Calculated results with some random noise added

C on O's site next to Ca on Ga's site in beta-Ga2O3 in C2/m was studied in approximate HSE (remark: the host may rearrange around C_O–Ca_Ga(+1)), where its (0/+1) CTL above the VBM equals 2.77 eV.
Within approximate HSE, a Mg–Mg defect pair (Mg_In–Mg_In) in bixbyite indium(III) oxide in Ia-3 (remark: the host may rearrange around Mg_In–Mg_In(+1)) is found to have a (0/+1) CTL above the VBM of 0.27 eV.